Machine-learning estimates, not calculations

Compound, Theory, Work of separation [J/m²]
Fm-3m NdSb(100)/Fd-3m Ti2C(100), ML-r2SCAN+rVV10, 1.8
P63/mmc Mg(10-10) on Fd-3m YPt2(111), ML-r2SCAN+rVV10, 3